Note: every value here is a machine-learned estimate of the named method's result; none was calculated or measured. Some random noise has been added.

The value we adopt for the ML-estimated r2SCAN+rVV10 film-substrate work of separation (including relaxation, with the impurity remaining on the surface where it is more stable) of Fe(110) on NiGe(011) (MnP structure) with 12.2 atoms of H per square nanometre between them (remark: this method has passed no lab check, and failed one on pairs that react) is 2.1 J/m².
When the In(101)/rock salt-type LiF(001) interface with a sheet density of 1.3e15 S atoms per cm² (remark: not checked against measurements) is treated with ML-estimated r2SCAN, the relaxed work of separation (cost per unit area of detaching the film, with the impurity on the more favourable face) is 0.0 J/m2.
With the ML-estimated r2SCAN functional, the relaxed work of separation for an overlayer of TiN(001) on La-ended La2SiO5(010) (X1 oxyorthosilicate structure) with a sheet density of 1.4e15 P atoms per cm² at the buried interface (remark: not checked against measurements) works out to 0.5 J/m².
Our ML-estimated r2SCAN estimate of the work of separation for an overlayer of Ta(110) on rhombohedral trifluoride-type AlF3(01-12) with 8.3 atoms of H per square nanometre at the buried interface (remark: not checked against measurements) is 0.5 J/m2.
The ML-estimated r2SCAN+rVV10 relaxed work of separation (cost per unit area of detaching the film, with the impurity on the more favourable face) for an interface holding 9.0 atoms of F per square nanometre between Pt3Sn(111) and Pd-ended delafossite-type PdCoO2(0001) (remark: this method has passed no lab check, and failed one on pairs that react) is 2.0 J/m2.
Q: What is the ML-estimated r2SCAN relaxed work of separation (cost per unit area of detaching the film, with the impurity on the more favourable face) for W(110) on B-ended CuAl2-type Mo2B(001) with S at 3.3 atoms per nm² trapped beneath the film (remark: not checked against measurements)? A: 1.9 J/m².
With ML-estimated r2SCAN+rVV10, the relaxed adhesion energy (work per area to split the interface, minimized over which surface keeps the impurity) for the Re(0001)/MoO2(-101) (tugarinovite structure) interface after the addition of 0.85 ML of Zr (remark: this method has passed no lab check, and failed one on pairs that react) is about 4.8 J/m².
In the case of the Ga(010)/SiC(11-20) (4H structure) junction incorporating H at a coverage of 1.50 ML (remark: this method failed its lab check), the relaxed work of separation (impurity left on the energetically preferred surface) from ML-estimated r2SCAN+rVV10 is about 1.2 J/m2.
The relaxed separation work (lower of the values for leaving the impurity on the film or on the substrate) for the Cu(001)-on-Al-ended 211 MAX-type V2AlC(0001) interface carrying 5.0 atoms of P per square nanometre (remark: not checked against measurements), according to ML-estimated r2SCAN, is about 1.4 J/m2.
The ML-estimated r2SCAN+rVV10 result for the impurity-modified work of separation of the Cr(110)/ZrO2(111) (baddeleyite structure) boundary decorated with H at a coverage of 0.38 ML (remark: this method failed a lab check: a work of adhesion's change between two substrates) is 1.39 J/m2.
In the case of an interface holding 2.7e14 Mn atoms per square centimetre between Pb(111) and B-ended TaB2(0001) (aluminium diboride structure) (remark: not checked against measurements), the interfacial work of separation from ML-estimated r2SCAN is 1.5 J/m².
